# Surrogate-model predictions for materials that may not exist (not calculations)

Crystal; Space group; Case; Functional; Remark; Result
Si3N4; P63/m; Al on Si's site; ML-HSE06; further charges may be stable; (0/−) acceptor level above the valence band 0.53 eV
LiBTe2 (110); I-42d; -; an ML model of the study of adsorption in HSE06+D4 (starting from r²SCAN's structures); -; hydrogen adsorption energy E_ads at the HSE06-D4 level 0.43 eV